Surrogate-model predictions

With ML-predicted HSE06, we obtain for the first-neighbour pair formed by the Na interstitial and the Ga-on-O substitution in α-quartz SiO2 (remark: shallow levels aren't counted) an energy of the 0/-2 transition above the valence band top of 7.19 eV.
With ML-r2SCAN, we obtain for vacancy-assisted S on Te sites (with V_Te) with charge 0 in CdTe in F-43m (zinc-blende) a kinetic barrier to long-range diffusion of 1.82 eV.
Calculations on Ca on Ga's site next to interstitial Cu in wurtzite GaN with ML-estimated HSE06 (remark: shallow levels aren't counted) yield a +1/0 thermodynamic level (from VBM) of 1.18 eV.
Calculations on interstitial Mn beside Sb substituting for Ti in anatase (TiO2) with ML-HSE06 yield a pair binding energy for a Fermi level at the host's own trapped hole's level of -1.56 eV.
With ML-HSE06, we obtain for Si substituting for In next to an extra, interstitial Cu atom in zinc-blende InP an energy lowering upon pairing, Si_In(+1) + Cu_i(+1) → Si_In–Cu_i(+2) of -0.26 eV.
Calculations on Ge occupying one Si site adjacent to a single Si vacancy in silicon with surrogate HSE06 yield a fixed-charge binding energy for Ge_Si(0) + v_Si(0) → Ge_Si–v_Si(0) of 0.43 eV.
Calculations on Mo_int, q = +4 in ZnSe (zinc-blende) with estimated HSE06 yield a long-range migration barrier of 1.46 eV.
Calculations on a nearest-neighbor pair of rhenium on the silicon site and nitrogen at an oxygen site in sinoite (Si2N2O) with ML-predicted HSE06 yield a neutral complex dissociation energy of 2.78 eV.
Calculations on O migration by the vacancy mechanism in NiSi in Pnma (orthorhombic, on Ni's site, paired with a vacancy of Ni) with ML-r2SCAN yield a migration barrier of 2.06 eV.
Calculations on Ru(N) diffusing via V(N) in TiN (rock-salt) with estimated r2SCAN yield a long-range migration barrier of 3.78 eV.
Calculations on the nearest-neighbour configuration of C occupying one O site and the Al-on-Mg substitution in rock-salt MgO with ML-predicted HSE06 yield a E_B (neutral) of 4.14 eV.
Calculations on the Re_Ga-H_i pair in InGaZnO4 in P2/m (an ordered alloy) with surrogate HSE06 yield a binding energy associated with Re_Ga(+4) + H_i(+1) → Re_Ga–H_i(+5) of -1.1 eV.
With ML-HSE06, we obtain for substitutional tantalum on the hafnium sublattice paired with a Cr_i interstitial in monoclinic HfO2 in P21/c a binding energy associated with Ta_Hf(+1) + Cr_i(+1) → Ta_Hf–Cr_i(+2) of -0.1 eV.
Calculations on the F_C-Sb_C complex in 4H-SiC with ML-estimated HSE06 (remark: shallow levels aren't counted) yield a transition level below conduction band (+4/+2) of 2.87 eV.
With ML-HSE06, we obtain for Ti on Zr's site next to interstitial C in monoclinic ZrO2 an equilibrium binding energy at mid-gap of 0.83 eV.
Calculations on the -2 state of C-site Pt with an adjacent C vacancy in C (diamond-cubic) with ML-r2SCAN yield a long-range migration barrier of 8.17 eV.
With surrogate HSE06, we obtain for Si on Al's site next to interstitial Ni in wurtzite AlN in P63mc (remark: shallow levels aren't counted) a transition level above valence band (0/-1) of 5.2 eV.
Calculations on a complex of the Si_Zn substitutional defect and Ti occupying one Zn site at nearest-neighbour separation in wurtzite ZnO with surrogate HSE06 yield a pair binding energy (Si_Zn(+2) + Ti_Zn(+2) → Si_Zn–Ti_Zn(+4)) of -1.7 eV.
With ML-predicted HSE06, we obtain for a complex of substitutional B on the Sn sublattice and interstitial H in rutile SnO2 in P42/mnm a pair binding energy for a Fermi level at mid-gap of 1.36 eV.
Calculations on a Hf_Ga substitution next to an extra, interstitial lithium atom in zinc-blende GaAs with estimated HSE06 yield a neutral complex dissociation energy of -0.01 eV.
Calculations on a nearest-neighbor pair of a Ni atom at an interstitial site and a Mn_i interstitial in zinc-blende ZnTe with ML-estimated HSE06 (remark: shallow levels aren't counted) yield a E(0/-1) − E_VBM of 2.14 eV.
With ML-predicted r2SCAN, we obtain for the O_Pt–V_Pt complex in fcc Pt a migration energy of 0.64 eV.
With estimated HSE06, we obtain for the nearest-neighbour configuration of the Na interstitial and one Cu atom in place of a host Ge atom in SiGe, ordered as zinc blende (the real alloy is random) a complex binding energy for total charge -2 of 1.31 eV.
Calculations on a nearest-neighbor pair of a V_Si vacancy and Nb on the Si site in β-Si3N4 with ML-HSE06 (remark: shallow levels aren't counted) yield a -3/-4 transition level relative to the CBM (downward) of 0.82 eV.